Sn(101)/ML BiOI contact / ML-r²SCAN+rVV10 / unrelaxed work of separation 0.27 J/m²
KN2V [Cmce, no. 64], Ba-for-K substitution, in the growth that favours it most / ML-r²SCAN with HSE06 band edges (remark: further charges may be stable) / formation energy with Fermi level in mid gap -0.60 eV
β-AlGaO3/β-AlIn0.25Ga0.75O3 on β-Al0.5In0.25Ga1.25O3(−201) / an ML model of a dielectric-dependent hybrid with spin–orbit coupling (remark: this method failed a lab check) / hole barrier from the first layer into the second -0.10 eV
β-Ga2O3(001) covered by NiGe / ML-r²SCAN with HSE06 band edges (remark: this method failed a lab check) / electron barrier 0.94 eV